Estimates from a network trained on simulations for known or invented materials (not simulated directly)

tetragonal WB (001) on zircon-type CaCrO₄ (110) | ML-r²SCAN+rVV10 (remark: this method failed a lab check) | interface separation energy: 1.34 J/m²
orthorhombic CaBr₂ (010) on cubic GaAs (111)B, fit 2 | ML-r²SCAN+rVV10 (remark: this method failed a lab check) | interface separation energy: 0.40 J/m²
I4/mcm TiSb2(112) on P63mc MgTe(11-20) | ML-r²SCAN+rVV10 (remark: this method failed a lab check) | interface separation energy: 0.60 J/m²
tetragonal Sn (100) on rhombohedral RbHoO₂ (101̄4) | ML-r²SCAN+rVV10 (remark: this method failed a lab check) | interface separation energy: 0.63 J/m²
cubic Na₂Se (110) on orthorhombic Ba₂ZnAs₂ (010) | ML-r²SCAN+rVV10 (remark: this method failed a lab check) | interface separation energy: 0.56 J/m²
delafossite PtCoO₂ (0001) on orthorhombic Sb₂S₃ (100), fit 2 | ML-r²SCAN+rVV10 (remark: this method failed a lab check) | interface separation energy: 3.01 J/m²
tetragonal MoO₂ (001) on monoclinic TaAs₂ (201̄) | ML-r²SCAN+rVV10 (remark: this method failed a lab check) | interface separation energy: 1.52 J/m²
Fm-3m CaTe(100) on P4/nmm LaSF(101), fit 2 | ML-r²SCAN+rVV10 (remark: this method failed a lab check) | interface separation energy: 0.74 J/m²